Estimates, from a fitted model

Each compound, then its ML-estimated bandgap [eV]
Nb2Ca3CuO9 2.56
Cu0.59Ga0.552Cr0.023Ge0.42S2 2.26
Zn0.8Hg0.2S 2.49
Bi2Se2.26S0.74 0.43
Lu3Ta4SbO16 4.25
Na3EuAg3Sn3S10 1.92
MnS0.1Se1.9 1.51
CaIn2Te4 (Imma) 1.17
GeP2 1.47
Li5.2Na0.8Zn3B4O12 4.24
TlAsCuS3 1.54
Cu2CrSn0.95Ge0.05Se4 0.96
CsSiAlS4 4.42
HfSe2.9S0.1 1.11
Al0.59In0.41N 3.19
Ca2SiF8 11.02